Estimated by a model fitted to DFT

estimated hybrid DFT (HSE06) gives the Sc_Si–Nb_C pair in 4H-carborundum (remark: shallow levels aren't counted) an ε(1+/0) − E_v of 0.97 eV.
estimated hybrid DFT (HSE06) predicts that the Mn_i–C_Hf pair in m-hafnium dioxide (remark: shallow levels aren't counted) has an E_c − ε(0/1-) of 1.92 eV.
estimated hybrid DFT (HSE06) predicts that the Sc_Al–N_O pair in sapphire (aluminium oxide) (remark: shallow levels aren't counted) has an ε(0/1-) − E_v of 3.08 eV.
ML-predicted hybrid DFT (HSE06) predicts that the Ni_i–Hf_Zr pair in monoclinic zirconium oxide in No. 14 (remark: shallow levels aren't counted) has an E_c − ε(1-/2-) of 0.12 eV.
ML-predicted hybrid DFT (HSE06) predicts that Se on O's site next to interstitial N in wurtzite ZnO in P63mc (remark: shallow levels aren't counted) has an ε(3+/2+) − E_v of 0.42 eV.
ML-predicted hybrid DFT (HSE06) gives the V_Si–Ag_Si pair in diamond cubic elemental silicon (remark: shallow levels aren't counted) an ε(1+/0) − E_v of 0.14 eV.
ML-predicted hybrid DFT (HSE06) predicts that Sc on Si's site next to a vacancy of Si in alpha-quartz SiO2 in P3221 has a binding energy of the complex (Sc_Si^{1+} + V_Si^{0} -> (Sc_Si-V_Si)^{1+}, energy released on pairing) of 3.63 eV.
surrogate hybrid DFT (HSE06) gives the O_S–K_W pair in tungstenite (tungsten(IV) sulfide) in No. 194 (remark: shallow levels aren't counted) an ε(1-/2-) − E_v of 0.86 eV.
estimated hybrid DFT (HSE06) predicts that the Co_i–C_O pair in c-indium sesquioxide (remark: shallow levels aren't counted) has an ε(5+/3+) − E_v of 1.56 eV.
estimated hybrid DFT (HSE06) predicts that the Ba_Ti–B_Ti pair in rutile titanium(IV) oxide in No. 136 has a binding energy of the complex (B_Ti^{0} + Ba_Ti^{0} -> (B_Ti-Ba_Ti)^{0}, energy released on pairing) of 1.5 eV.
ML-estimated hybrid DFT (HSE06) predicts that the Be_i–Mo_Be pair in wurtzite beryllium monoxide has a binding energy of the complex (Mo_Be^{2-} + Be_i^{0} -> (Mo_Be-Be_i)^{2-}, energy released on pairing) of 3.48 eV.
surrogate hybrid DFT (HSE06) gives oxygen-vacancy-assisted migration of oxygen-site selenium in Ga2O3 (gallia) in No. 12 (β-phase, +2 charge state) a migration barrier of 2.37 eV.
ML-predicted hybrid DFT (HSE06) predicts that the S_O–As_La pair in hexagonal lanthanum(III) oxide (remark: shallow levels aren't counted) has an ε(0/2-) − E_v of 3.77 eV.
surrogate hybrid DFT (HSE06) predicts that the C_i–C_Ge pair in diamond-cubic germanium in No. 227 (remark: shallow levels aren't counted) has an E_c − ε(0/1-) of 0.02 eV.
ML-estimated hybrid DFT (HSE06) gives the Ta_B–La_B pair in BN (boron nitride) in No. 216 (remark: shallow levels aren't counted) an ε(2+/1+) − E_v of 3.29 eV.
ML-hybrid DFT (HSE06) predicts that the V_N–Hf_Ga pair in wurtzite gallium mononitride in No. 186 (remark: shallow levels aren't counted) has an ε(1+/0) − E_v of 2.41 eV.
surrogate hybrid DFT (HSE06) gives the Ga_Ce–F_O pair in ceria (cerium(IV) oxide) a binding energy of the complex (neutral pair from neutral constituents, energy released on pairing) of 3.26 eV.
ML-estimated hybrid DFT (HSE06) predicts that the Ta_In–Si_In pair in zinc-blende indium monophosphide in No. 216 (remark: shallow levels aren't counted) has an ε(3+/2+) − E_v of 0.7 eV.
ML-DFT (r2SCAN) predicts that migration of the gallium interstitial in AlAs (aluminium arsenide) in No. 216 (zinc-blende, +1 charge state) has a migration barrier of 1.16 eV.